Surrogate-model predictions

## ferroelectric orthorhombic HfO2, F–Be defect pair (F_O–Be_i)
ML-estimated HSE results
association energy (positive means attraction) for Fermi level in the middle of the gap: -0.36 eV